# ML estimates for real and hypothetical materials (not first-principles results)

When Ag5Al [P-62m] is calculated with ML-r²SCAN, the shear modulus G is 31 GPa.

When F4LaLi [P4/mmm] is calculated with ML-r²SCAN, the shear modulus G is 32 GPa.

When CMo2Si3V3 [P63/mcm] is calculated with ML-r²SCAN, the shear modulus G is 134 GPa.

We ran ML-r²SCAN on Hf6Li2N6OSn [Fm-3m] and found that its shear modulus G is 114 GPa.

We ran ML-r²SCAN on Fe2Sc2Si [P4/mbm] and found that its shear modulus G is 46 GPa.

We ran ML-r²SCAN on Ta5Zn15Mo16Ir4 [P-6] and found that its shear modulus G is 88 GPa.

When CoF2O2 [P2/c] is calculated with ML-r²SCAN+U+rVV10, the shear modulus G is 11 GPa.

When O7P2Sr2 [C2/m] is calculated with ML-r²SCAN, the shear modulus G is 30 GPa.

When SeY2 [P4/nmm] is calculated with ML-r²SCAN+rVV10, the shear modulus G is 41 GPa.

We ran ML-GGA-PBEsol on Ge24Mo11Tc [C222] and found that its shear modulus G is 124 GPa.

When In6Mg2Sn [C2/m] is calculated with ML-r²SCAN+rVV10, the shear modulus G is 9 GPa.

We ran ML-r²SCAN+rVV10 on KScTe4 [P4/nbm] and found that its shear modulus G is 19 GPa.

When FRhS [Pnma] is calculated with ML-r²SCAN+rVV10, the shear modulus G is 32 GPa.

We ran ML-r²SCAN on Ca3La2Hf2Ag5C [Amm2] and found that its shear modulus G is 22 GPa.

We ran ML-r²SCAN+U on Pt3ZrO8 [P-1] and found that its shear modulus G is 67 GPa.

We ran ML-GGA-PBEsol on Al2C3MgSi [P1] and found that its shear modulus G is 111 GPa.

When Ca7Mn8O48Si17 [P1] is calculated with ML-r²SCAN+rVV10, the shear modulus G is 54 GPa.

When Ag6GeO8Se [I41/amd] is calculated with ML-r²SCAN, the shear modulus G is 21 GPa.

We ran ML-r²SCAN+U on Bi4Ni2O11Zr [R-3m] and found that its shear modulus G is 59 GPa.

We ran ML-r²SCAN+U+rVV10 on Li8Mn4O11 [P1] and found that its shear modulus G is 70 GPa.

When AlPaPt2 [P63/mmc] is calculated with ML-r²SCAN, the shear modulus G is 54 GPa.

When Sr2CoSbO6 [I4/mmm] is calculated with ML-r²SCAN+U, the shear modulus G is 87 GPa.

We ran ML-r²SCAN on FeGa15Gd3P14S14Zn7 [Pmn21] and found that its shear modulus G is 43 GPa.

When AuCu4PdSb [I4/mmm] is calculated with ML-r²SCAN, the shear modulus G is 33 GPa.